Estimates, from a fitted model

# ML-estimated average atomic volume [Å^3]; ML-estimated enthalpy of formation ΔH_f [eV atom⁻¹]; ML-estimated Debye temperature [K]; ML-estimated Young's modulus [GPa]
V2S3O14: 12.87 -1.7 380 60
Mg-V-Ga compound Mg<sub>2</sub>VGa: 17.54 -0.11 400 110
Zr-Mg-Fe compound Zr<sub>0.85</sub>Mg<sub>0.15</sub>Fe<sub>2</sub>: 14.63 -0.21 420 170
calcium indium silicide (Ca<sub>2</sub>In<sub>3</sub>Si<sub>4</sub>): 22.8 -0.28 300 78
Ba<sub>2</sub>SnTe<sub>2</sub>O<sub>2</sub> [P2<sub>1</sub>/m]: 28.1 -2.0 180 46
ordered CsBa<sub>0.5</sub>Sr<sub>0.5</sub>F<sub>3</sub>: 22.6 -3.7 230 46
CaCr<sub>2</sub>InH<sub>4</sub>O<sub>10</sub>: 11.39 -1.8 380 64
Cs<sub>4</sub>V<sub>4</sub>H<sub>7</sub>Ir<sub>2</sub>O<sub>18</sub>: 14.71 -1.8 240 41
Pb<sub>2</sub>CoSi<sub>2</sub>O<sub>7</sub>: 13.89 -2.2 350 100
strontium zinc phosphide (Sr<sub>2</sub>ZnP<sub>2</sub>): 25.5 -1.0 310 77
Yb-Ru compound YbRu<sub>2</sub>: 17.28 -0.26 230 130
erbium niobium sulfide (ErNb<sub>6</sub>S<sub>8</sub>): 18.19 -1.3 350 150
La₃ZnB₄H₁₂Br₂O₈ [P2₁2₁2₁, orthorhombic]: 12.03 -1.7 320 49
YbRu5 [P6/mmm]: 15.94 -0.03 310 230
ordered Rb<sub>0.5</sub>Li<sub>0.5</sub>PrW<sub>2</sub>O<sub>8</sub>: 13.57 -2.7 310 100
yttrium lithium gold oxide (Y<sub>4</sub>LiAuO<sub>8</sub>): 13.13 -3.1 430 170